# ML estimates for possibly hypothetical materials (not calculations)

Crystal; Space group; Functional; Bulk modulus B0 [GPa]
Mg8PdAu2; C2/m; ML-r2SCAN meta-GGA; 62
BiSnAl₃KSb₃; Pm, #6; ML-r2SCAN meta-GGA; 33
BaLiBe2Cu8As3O21; P-1; ML-r2SCAN+U; 112
Ga₄Y₃; Immm, #71; ML-MS2; 76